Surrogate-model predictions

We ran ML-estimated r2SCAN on Nb on interstitial sites, q = +4 in ZnSe [F-43m] (zinc-blende) and found that its migration barrier is 1.59 eV.
When the C_O-Cu_Y complex in C-type Y2O3 is calculated with surrogate HSE06, the binding energy (positive if they attract) (between neutral defects) is 5.52 eV.
When substitutional Ti on the Zn site paired with Hf occupying one Zn site at nearest-neighbour distance in wurtzite ZnO is calculated with ML-estimated HSE06 (remark: shallow levels aren't counted), the transition level above valence band (+4/+3) is 1.47 eV.
We ran surrogate HSE06 on lithium at a hafnium site paired with a vacancy on the hafnium site in Hf0.5Zr0.5O2 in hafnia's polar orthorhombic form, with Hf and Zr in alternate (001) planes (remark: shallow levels aren't counted) and found that its position of the -2/-3 level above the VBM is 1.91 eV.
We ran surrogate HSE06 on the Hf_Be-Co_i complex in wurtzite BeO and found that its binding energy of the pair in charge state +1 is 1.6 eV.
We ran estimated r2SCAN on the -2 state of Ni_Ga bound to a nearest-neighbour Ga vacancy in Ga2O3 (β-phase) and found that its rate-limiting migration barrier is 2.35 eV.
We ran estimated HSE06 on a lutetium atom occupying a hafnium site paired with a Sn_Hf substitution in monoclinic HfO2 and found that its binding energy of the 0 complex is 0.15 eV.
When interstitial Ar atoms with charge 0 in wurtzite AlN is calculated with ML-r2SCAN, the migration barrier is 0.99 eV.
We ran ML-estimated HSE06 on B on Ga's site next to Li on Zn's site in InGaZnO4 [P2/m] (an ordered alloy) and found that its energy released by the reaction B_Ga(0) + Li_Zn(0) → B_Ga–Li_Zn(0) is 0.36 eV.
When Ge on Si's site next to Na on Si's site in ZrSiO4 [I41/amd] is calculated with ML-HSE06, the binding energy (Fermi level at the valence band's top) is 0.06 eV.
When the 1NN complex of the C interstitial with As at a site normally held by Mo in bulk 2H-MoS2 is calculated with ML-estimated HSE06, the binding energy (positive if they attract) (As_Mo(-1) + C_i(+2) → As_Mo–C_i(+1)) is 2.12 eV.
We ran ML-HSE06 on Sn migration by the interstitial mechanism in MgO [Fm-3m] (rock-salt, charge 0) and found that its energy barrier for diffusion (excluding formation) is 0.64 eV.
When the nearest-neighbour configuration of S occupying one O site and one Sc atom in place of a host Si atom in α-quartz SiO2 [P3221] is calculated with ML-predicted HSE06 (remark: shallow levels aren't counted), the transition level above valence band (+3/+2) is 0.94 eV.
We ran ML-predicted HSE06 on a complex of a Ge_W substitution and Ta on the W site in 2H-WSe2 [P63/mmc] (remark: shallow levels aren't counted) and found that its -1/-2 thermodynamic level (from VBM) is 0.82 eV.
When interstitial Mn next to interstitial Ni in Ge-I is calculated with ML-HSE06, the binding energy (positive if they attract) (Mn_i(+2) + Ni_i(0) → Mn_i–Ni_i(+2)) is 0.21 eV.
When the nearest-neighbour configuration of B occupying one Zr site and C at a site normally held by O in monoclinic ZrO2 is calculated with ML-estimated HSE06, the binding energy of the pair in charge state +1 is 3.54 eV.
We ran ML-estimated r2SCAN on interstitial Pd diffusion in WS2 [P63/mmc] (bulk 2H, charge 0) and found that its activation energy for migration is 0.85 eV.
When Zr substituting for Sc directly beside a single Ca atom replacing Sc in bixbyite Sc2O3 is calculated with ML-estimated HSE06 (remark: shallow levels aren't counted), the thermodynamic +1/0 level above the valence band is 0.41 eV.
When Cu on interstitial sites in charge state +2 in GaN (wurtzite) is calculated with estimated HSE06, the diffusion barrier is 0.89 eV.
When a Cu_i interstitial beside a P atom occupying an Al site in rhombohedral LaAlO3 is calculated with ML-estimated HSE06 (remark: shallow levels aren't counted), the ε(+3/+1) above the valence band maximum is 4.03 eV.
When one Li atom in place of a host Ge atom adjacent to the Sr-on-Ge substitution in quartz-type GeO2 is calculated with ML-HSE06 (remark: shallow levels aren't counted), the E_C − ε(+1/0) is 3.86 eV.
We ran estimated HSE06 on F on the O site beside Ca substituting for Ti in tetragonal SrTiO3 [I4/mcm] (remark: shallow levels aren't counted) and found that its thermodynamic charge transition level (+1/-1) from the valence band is 0.82 eV.
We ran surrogate HSE06 on the Cu_B-V_B complex in hexagonal BN and found that its neutral binding energy is 3.26 eV.
When a vacant La site beside C replacing a La atom in hexagonal La2O3 [P-3m1] is calculated with ML-predicted HSE06, the energy released by the reaction C_La(+1) + v_La(-1) → C_La–v_La(0) is 0.82 eV.